Neural-network predictions.

Ni3Sn4 on AlN(10-10) by ML-r2SCAN with HSE06 band edges (remark: this method failed a lab check) → barrier height ΦBn 2.87 eV
NbRh3 on β-Ga2O3(-201) by ML-r2SCAN with HSE06 band edges (remark: this method failed a lab check) → barrier height ΦBn 0.39 eV
molybdenum disilicide contact to O-terminated diamond(001) by ML-r2SCAN with HSE06 band edges (remark: this method failed a lab check) → barrier height ΦBn 3.15 eV
hafnium disilicide contact to gallium nitride (0001) by ML-r2SCAN with HSE06 band edges (remark: this method failed a lab check) → barrier height ΦBn 0.28 eV